YbZn3 (Pm-3m) was studied in ML-DFT (r2SCAN), where its solar absorptance of an opaque sample equals 24.9 %.
Ba4SiTeCl2 (P-31m) was studied in ML-r2SCAN+rVV10, where its solar absorptance of an opaque sample equals 74.9 %.
Within ML-r2SCAN+rVV10, RuLa3Se2 (I4/mmm) is found to have a solar absorptance of an opaque sample of 61.3 %.
Within ML-DFT (r2SCAN), Hf3ScN2 (P-3m1) is found to have a solar absorptance of an opaque sample of 52.4 %.
Within ML-DFT (r2SCAN), Ni8FeGe2 (P-6m2) is found to have a solar absorptance of an opaque sample of 35.7 %.
ZnNi2 (Immm) was studied in ML-DFT (r2SCAN), where its solar absorptance of an opaque sample equals 33.4 %.
Au3Bi4Sn4Al (P4/mmm) was studied in ML-DFT (r2SCAN), where its solar absorptance of an opaque sample equals 21.5 %.
Within ML-DFT (r2SCAN), NiAg2Zn3 (Cmmm) is found to have a solar absorptance of an opaque sample of 24.7 %.
Within ML-DFT (r2SCAN), La4Cu2Ni9HRu2 (I-4) is found to have a solar absorptance of an opaque sample of 38.6 %.
Within ML-r2SCAN+rVV10, BiNi2TlTe3 (R-3m) is found to have a solar absorptance of an opaque sample of 43.8 %.
Within ML-DFT (r2SCAN), Hf2SiHg2GeBi7 (P6_3/mmc) is found to have a solar absorptance of an opaque sample of 33.7 %.
Within ML-DFT (r2SCAN), Rh4Cu12Th15La15 (C2/m) is found to have a solar absorptance of an opaque sample of 33.5 %.
Bi5SnSc6 (C2/m) was studied in ML-r2SCAN+rVV10, where its solar absorptance of an opaque sample equals 53.9 %.
Within ML-DFT (r2SCAN), CaNi8Ag3 (R3m) is found to have a solar absorptance of an opaque sample of 34.5 %.
Within ML-DFT (r2SCAN), Nb2ZnN (R-3m) is found to have a solar absorptance of an opaque sample of 41.8 %.
Within ML-DFT (r2SCAN), TiTe (I41md) is found to have a solar absorptance of an opaque sample of 51.8 %.